Estimates from a network trained on simulations for known or invented materials (not calculations).

ML-r2SCAN with hybrid band edges predicts that a ML WS2 channel with a Hf0.9La0.1O1.67N0.19 dielectric (remark: a learned potential made the glass; this method failed a lab check) has a conduction band discontinuity ΔE_c (positive if higher in Hf0.9La0.1O1.67N0.19) of 2.13 eV.
ML-r2SCAN with hybrid band edges predicts that a 4H-SiC channel with a Be0.6Zr0.4O1.4 dielectric (remark: a learned potential made the glass; this method failed a lab check) has a conduction band discontinuity ΔE_c (positive if higher in Be0.6Zr0.4O1.4) of 0.92 eV.
ML-r2SCAN with hybrid band edges predicts that a Si channel with a BeTiO3 dielectric (remark: a learned potential made the glass; this method failed a lab check) has a conduction band discontinuity ΔE_c (positive if higher in BeTiO3) of 0.40 eV.
ML-r2SCAN with hybrid band edges gives a ML WSe2 channel with a Ti0.7Al0.3O1.85 dielectric (remark: a learned potential made the glass; this method failed a lab check) a conduction band discontinuity ΔE_c (positive if higher in Ti0.7Al0.3O1.85) of -0.09 eV.